Estimates, from a fitted model

compound | ML-estimated Debye temperature Θ_D [K]
Cr3AsAu: 294
BeCd4Se5: 205
AgNi4Y: 354
CuHoSn: 313
Ho2Pt: 186
Ba0.92Ni4Sb8.08Sn3.92: 263
Hg2Zr: 205
Al0.606Ge0.404Co0.495Ni0.495: 445